Neural-network predictions (not simulated directly).

Calculations on a LaRu₂(111) [Fd3̄m] contact on SrGd₂O₄(001) [Pnma] with ML-r²SCAN+rVV10 with HSE06 band edges (remark: this method failed a lab check; 4f levels left out) yield a ΦBn of 1.22 eV.

With ML-r²SCAN+rVV10 with HSE06 band edges, we obtain for a NbN(100) [Fm3̄m] contact on HfS₃(001) [P2₁/m] (remark: this method failed a lab check) a ΦBn of 0.26 eV.

Calculations on a Cs(110) [Im3̄m] contact on TlAgTe(001) [Pnma] with ML-r²SCAN+rVV10 with HSE06 band edges (remark: this method failed a lab check) yield a ΦBn of -0.03 eV.

With ML-r²SCAN+rVV10 with HSE06 band edges, we obtain for P63/mmc Cd(0001) on P-3m1 SnSe2(0001) (remark: this method failed a lab check) a ΦBn of 0.14 eV.

With ML-r²SCAN+rVV10 with HSE06 band edges, we obtain for a Pd₇Se₄(100) [P2₁2₁2] contact on BP(100) [F4̄3m] (remark: this method failed a lab check) a ΦBn of 1.33 eV.

With ML-r²SCAN+rVV10 with HSE06 band edges, we obtain for an Au(111) [Fm3̄m] contact on Ag₂SiO₃(001) [P2₁2₁2₁] (remark: this method failed a lab check) a ΦBn of 0.86 eV.

With ML-r²SCAN+rVV10 with HSE06 band edges, we obtain for a TbTe(100) [Fm3̄m] contact on MgTa₂O₆(101) [P4₂/mnm] (remark: this method failed a lab check; 4f levels left out) a ΦBn of 0.24 eV.

With ML-r²SCAN+rVV10 with HSE06 band edges, we obtain for a Tb(101̄0) [P6₃/mmc] contact on FeAs₂(101) [Pnnm] (remark: this method failed a lab check; 4f levels left out) a ΦBn of 0.73 eV.

Calculations on Fm-3m La(111) on P-4m2 AlInP2(100) [zincblende (110)] with ML-r²SCAN+rVV10 with HSE06 band edges (remark: this method failed a lab check) yield a ΦBn of 0.86 eV.

Calculations on a Ti(101̄0) [P6₃/mmc] contact on Ba₃V₂O₈(0001) [R3̄m] with ML-r²SCAN+rVV10 with HSE06 band edges (remark: this method failed a lab check) yield a ΦBn of 0.48 eV.

Calculations on a VTc(110) [Pm3̄m] contact on AlN(0001)A [P6₃mc], lattice match 2 with ML-r²SCAN+rVV10 with HSE06 band edges (remark: this method failed a lab check) yield a ΦBn of 2.84 eV.

With ML-r²SCAN+rVV10 with HSE06 band edges, we obtain for Fm-3m Ag(111) on C2221 Y3TaO7(110) (remark: this method failed a lab check) a ΦBn of 1.53 eV.

With ML-r²SCAN+rVV10 with HSE06 band edges, we obtain for a Cu(111) [Fm3̄m] contact on Ba₂In₂O₅(100) [Ima2] (remark: this method failed a lab check) a ΦBn of 1.18 eV.

With ML-r²SCAN+rVV10 with HSE06 band edges, we obtain for Pm-3m YZn(111) on P63mc CuI(10-10) (remark: this method failed a lab check) a ΦBn of 1.17 eV.

With ML-r²SCAN+rVV10 with HSE06 band edges, we obtain for an AuSn₄(010) [Ccce] contact on PbI₂(0001) [P6₃mc] [4H polytype] (remark: this method failed a lab check) a ΦBn of -0.16 eV.

Calculations on a BaMoO₃(110) [Pm3̄m] contact on MoO₃(100) [Pnma] with ML-r²SCAN+rVV10 with HSE06 band edges (remark: this method failed a lab check) yield a ΦBn of 0.21 eV.

With ML-r²SCAN+rVV10 with HSE06 band edges, we obtain for Pm-3m HfIr3(100) on Fm-3m SnF3(100), fit 2 (remark: this method failed a lab check) a ΦBn of 1.30 eV.

With ML-r²SCAN+rVV10 with HSE06 band edges, we obtain for Pnma NiSi(001) on C2/c SrGa4O7(100) (remark: this method failed a lab check) a ΦBn of 0.88 eV.

With ML-r²SCAN+rVV10 with HSE06 band edges, we obtain for a TmAu(110) [Pm3̄m] contact on InGaSb₂(001) [P4̄m2] [zincblende (100)] (remark: this method failed a lab check; 4f levels left out) a ΦBn of 0.05 eV.

With ML-r²SCAN+rVV10 with HSE06 band edges, we obtain for a PtCoO₂(011̄2) [R3̄m] contact on Pr₂O₂Se(0001) [P3̄m1], lattice match 2 (remark: this method failed a lab check; 4f levels left out) a ΦBn of 1.93 eV.

With ML-r²SCAN+rVV10 with HSE06 band edges, we obtain for an Ag(111) [Fm3̄m] contact on MgF₂(100) [P4₂/mnm] (remark: this method failed a lab check) a ΦBn of 2.37 eV.

With ML-r²SCAN+rVV10 with HSE06 band edges, we obtain for a Ta₄AlC₃(0001) [P6₃/mmc] contact on SrS(100) [Fm3̄m], lattice match 2 (remark: this method failed a lab check) a ΦBn of 0.18 eV.

With ML-r²SCAN+rVV10 with HSE06 band edges, we obtain for a Pt₂Si(101) [I4/mmm] contact on SrCl₂(111) [Fm3̄m] (remark: this method failed a lab check) a ΦBn of 3.08 eV.

With ML-r²SCAN+rVV10 with HSE06 band edges, we obtain for a ZrSi₂(001) [Cmcm] contact on CaZrO₃(010) [Pnma] (remark: this method failed a lab check) a ΦBn of 1.66 eV.